Surrogate-model predictions for known or invented materials.

Q: What does ML-DFT-HSE06 give for a (311) slab of BaHgSiS4 (Ama2) (from the bulk band edges)?
A: The E_vac − E_VBM is 6.55 eV.

Task: estimate the ML-DFT-r2SCAN result for a (201) slab of Ag2B2Se3S (C2) (from the bulk band edges).
Answer: E_vac − E_VBM 5.52 eV